Output of a DFT surrogate for real and hypothetical materials (not calculations):

1. nickel hafnium telluride NiHf8Te6 (Pmmn, #59): ML-r2SCAN+rVV10 unscreened plasma frequency 2.27 eV
2. tantalum niobium silicide TaNbSi (Pnma, #62): ML-r2SCAN meta-GGA unscreened plasma frequency 3.56 eV
3. Ca-Al-Ni-Au compound Ca14Al7NiAu17 (I4mm, #107): ML-r2SCAN meta-GGA unscreened plasma frequency 3.33 eV
4. Sr2PtGa (Amm2): ML-r2SCAN meta-GGA unscreened plasma frequency 3.66 eV